Estimates for ideal, clean interfaces

Zr3O(0001) [R-3c]/ScNi2(111) [Fd-3m] was studied in ML-r2SCAN+rVV10, where its work of separation equals 4.51 J/m².

Mo3Ge(111) [Pm-3n]/VN(100) [Fm-3m] was studied in ML-r2SCAN+rVV10, where its work of separation equals 2.96 J/m².